crystal; functional; ρ [g/cc]
non-crystalline Y0.36Si0.33La0.31O1.09N0.38; an ML model of a learned potential; 4.95